Properties predicted by machine learning for known or invented materials (not simulated directly)

ML-r2SCAN+U run on Sr2MoO4 (#61) finished: estimated change in the smallest direct energy gap per unit volumetric strain = 1.24 eV
ML-r2SCAN+rVV10 with HSE06 band edges run on trigonal MgI2(0001)/monoclinic InGa3N4(010) [wurtzite (11-20)] finished: CBM of MgI2 relative to InGa3N4 = 0.92 eV